Estimates for ideal, clean interfaces

| Crystal | Functional | Remark | Work of separation [J m-2] |
|---|---|---|---|
| D03 Fe3Al(100) on top of fcc Pb(100) | surrogate r²SCAN+rVV10 | - | 1.98 |
| rhombohedral Bi(0001) on top of rhombohedral RbTbS2(10-11) | surrogate r²SCAN+rVV10 | this method failed a lab check: work of separation | 0.25 |
| cubic ZrMo2(110) on top of monoclinic La2Si2O7(011) | surrogate r²SCAN+rVV10 | this method failed a lab check: work of separation | 1.66 |
| P-6m2 MoP(10-11) on Cmmm BiTi8O7(010) | surrogate r²SCAN+rVV10 | - | 2.69 |
| Im-3m Ta(111) on P-31c Ti3O(0001) | surrogate r²SCAN+rVV10 | - | 4.41 |
| I4/mcm W2B(001) on Fm-3m SrSe(100) | surrogate r²SCAN+rVV10 | this method failed a lab check: work of separation | 1.23 |
| tetragonal MnGa(001) on top of pyrite-type RuTe2(100) | surrogate r²SCAN+rVV10 | this method failed a lab check: work of separation | 2.19 |
| Immm Nb3B4(001) on F-43m CuCl(110) | surrogate r²SCAN+rVV10 | this method failed a lab check: work of separation | 2.32 |
| trigonal MgBr2(0001) on top of rhombohedral RbLuSe2(10-14) | surrogate r²SCAN+rVV10 | - | 0.22 |
| P-62m Pd2Ge(10-10) on F-43m ZnS(110) | surrogate r²SCAN+rVV10 | this method failed a lab check: work of separation | 1.07 |
| Pa-3 PdSb2(100) on P4/nmm TaMoN(001) | surrogate r²SCAN+rVV10 | - | 1.13 |
| Imma NiFe2O4(100) [spinel (110)] on F-43m BAs(110) | surrogate r²SCAN+rVV10 | - | 1.72 |
| hexagonal Sr(10-11) on top of monoclinic HfO2(10-1) | surrogate r²SCAN+rVV10 | this method failed a lab check: work of separation | 1.37 |
| Im-3m Li(110) on Cmcm YGe(111) | surrogate r²SCAN+rVV10 | - | 1.35 |
| P4/mbm Mo3B2(100) on P63/mmc Ho(10-10) | surrogate r²SCAN+rVV10 | - | 4.1 |
| B2 TbMg(100) on top of cubic Ag2O(100) | surrogate r²SCAN+rVV10 | this method failed a lab check: work of separation | 4.74 |
| cubic PtSn2(110) on top of antiperovskite Sr3BiN(110) | surrogate r²SCAN+rVV10 | this method failed a lab check: work of separation | 0.9 |
| Fm-3m ErSb(100) on Pnma Ni3B(010) | surrogate r²SCAN+rVV10 | - | 2.8 |
| cubic HfW2(110) on top of C15 YPt2(110) | surrogate r²SCAN+rVV10 | - | 5.07 |
| zinc-blende ZnTe(111)B on top of trigonal CaCd2P2(0001) | surrogate r²SCAN+rVV10 | - | 0.63 |
| cubic Mg2Sn(111) on top of tetragonal FeF2(101) | surrogate r²SCAN+rVV10 | - | 0.98 |
| rhombohedral PdCoO2(0001) on top of hexagonal Y5Ge3(0001) | surrogate r²SCAN+rVV10 | - | 5.05 |
| Pmn21 AgCu2PS4(010) on P63/mmc BaAgP(11-20) | surrogate r²SCAN+rVV10 | - | 0.82 |
| Cmcm LaRh(010) on F-43m AlP(110) | surrogate r²SCAN+rVV10 | this method failed a lab check: work of separation | 1.3 |
| C15 HfMo2(111) on top of L10 MnPt(110) | surrogate r²SCAN+rVV10 | - | 4.35 |
| R-3m Y2C(0001) on R-3m KTbS2(0001) | surrogate r²SCAN+rVV10 | this method failed a lab check: work of separation | 0.23 |
| bcc Li(111) on top of orthorhombic TiGe2(010) | surrogate r²SCAN+rVV10 | - | 1.93 |
| CsCl-type HoHg(110) on top of tetragonal Ag2BaGeS4(110) | surrogate r²SCAN+rVV10 | this method failed a lab check: work of separation | 2.03 |
| cubic ZrN(100) on top of rock-salt HoN(100) | surrogate r²SCAN+rVV10 | this method failed a lab check: work of separation | 1.48 |
| Li(110) on HfO2(100) (polar orthorhombic hafnia structure) | surrogate r²SCAN+rVV10 | this method failed a lab check: a work of adhesion's change between two substrates | 1.56 |
| cubic Cu3Au(100) on top of antiperovskite Ti3InN(100) | surrogate r²SCAN+rVV10 | - | 3.12 |
| orthorhombic Ni2Ge(100) on top of orthorhombic YF3(101) | surrogate r²SCAN+rVV10 | this method failed a lab check: work of separation | 0.53 |